Crystal; Space group; Functional; Estimated smallest direct gap [eV]
Ag3NbTe3S; R3m, No. 160; ML-r²SCAN+rVV10; 1.59
LaS2Br2; C2/m; ML-r²SCAN+rVV10; 1.77
Bi2CuTiO6; C2, No. 5; ML-r²SCAN+U; 1.98
RbLiZn3O4; Cm, No. 8; ML-DFT-HSE06; 3.33
Tl2CuVSe4; Pmn2_1, No. 31; ML-r²SCAN+rVV10; 0.97
ordered Rb0.5Na1.5CdSn; Pm, No. 6; ML-DFT-r2SCAN; 0.35
C13H10Cl2O6S; P-1, No. 2; ML-DFT-HSE06; 3.86
Cu2ZnGaInSe5; P1, No. 1; ML-DFT-r2SCAN; 0.45
Ca2TaN3; Cmcm, No. 63; ML-DFT-HSE06; 2.07
C14H18I2N2P2; P2_1, No. 4; ML-r²SCAN+rVV10; 2.52
elpasolite Rb2NaInF6; -; ML-DFT-r2SCAN; 6.57
LiCaMnV2(PO4)3; Cc, No. 9; ML-r²SCAN+U; 2.39
La4MgOS6; P6_3mc, No. 186; ML-DFT-HSE06; 3.32
FeCu2O6; P4_2/mnm, No. 136; ML-r²SCAN+U; 0.43
SrAlNbWN4; Pbcm, No. 57; ML-DFT-HSE06; 1.41
V2O3(SeO4)2; Pnma; ML-r²SCAN+rVV10; 2.38